These notes report only estimates from a machine-learned model of what the named methods would give, not calculations or measurements. Some random noise has been added.

In ML-estimated HSE06, the pair binding energy associated with rutile TiO2 containing a single vanadium interstitial and Sb occupying one O site as nearest neighbours (remark: all defects neutral) is 0.51 eV.
For the minimum segregation energy (interface minus semiconductor interior, at the most favourable site) for amorphous Hf2La2O7 on Si(001) with substitutional P at the interface (remark: an idealized interface; a learned potential made the glass), the ML-estimated r2SCAN value is about -0.3 eV.
With exchange and correlation described by ML-estimated HSE06, the neutral-pair binding energy for the nearest-neighbour configuration of Y occupying one Ti site and one Cl atom in an interstitial position in tetragonal SrTiO3 is about 1.6 eV.
The interfacial dopant segregation energy obtained with ML-estimated r2SCAN for C on a host lattice site sitting between the GdSi film and the Ge(001) surface (remark: an idealized interface) is -2.4 eV.
The table lists the ML-estimated HSE06 capture energy (drop in energy on adding one neutral interstitial to the neutral cluster) for the defect in germanium made by adding the Cl_i defect to a vacancy with three P on neighbouring lattice sites as 2.5 eV.
Within the ML-estimated HSE06 approximation, the complex binding energy (sum of the two neutral formation energies minus that of the neutral pair) for the 1NN complex of an extra Nb atom between lattice sites with a single W interstitial in CdTe takes the value about 3.6 eV.
In ML-estimated r2SCAN, the relaxed separation work associated with Ru(0001) on tugarinovite-type MoO2(100) with 0.62 ML of F between them (remark: not checked against measurements) is about 0.8 J/m².
We report the ML-estimated HSE06 pair dissociation energy (energy needed to split the neutral pair into isolated neutral defects) for the 1NN complex of substitutional Sr on the Ge site with Sc substituting for Si in SiGe, ordered as zinc blende (the real alloy is random) as 2.32 eV.
